1. Ta2Fe2Ag3Pd3Pt2 (space group Pmmm): ML-r²SCAN interband contribution to ε_2 at 1.25 eV 35.0
2. PtIr4V (space group C2/m): ML-r²SCAN interband contribution to ε_2 at 1.25 eV 67